Estimates, from a fitted model

Each compound, then its ML-estimated volume per atom [Å³ per atom]
CoO3 is 11.89
AgH3C3N3ClO3 is 12.09
AgIr(SO4)2 is 12.51
HgGe2Se3 is 25.6
BaMnV2O7 is 13.97
BaPd0.08Zn1.92P2 is 21.6
Mg2Sb2O5 is 14.47
Ho2CaS4 is 23.4